Compound & Symmetry & Theory & Electron effective mass [m_e] \\
\hline
triclinic Ba$_{9}$Sr$_{7}$Ta$_{2}$MnP$_{6}$N$_{12}$ & P$\bar{1}$ & ML-r²SCAN & 3 \\
cubic PdMnIn$_{2}$F$_{6}$ & Fm$\bar{3}$m & ML-r²SCAN+U & 0.7 \\
AlBO3 & R-3c & ML-HSE06 with spin-orbit coupling where it matters, over all directions & 0.9 \\
trigonal Mn$_{11}$Ta$_{4}$O$_{21}$ & P$\bar{3}$c1 & ML-r²SCAN+U & 1.1 \\
Ba2Sr3MgTe3As2 & R-3m & ML-r²SCAN+rVV10 & 0.4 \\
orthorhombic BaLiScCl$_{2}$F$_{4}$ & Pbam & ML-r²SCAN & 15 \\
Nd2SF4 & R-3m & ML-r²SCAN & 1.2 \\
TlH2NbO4 & P21/c & ML-r²SCAN & 1.5 \\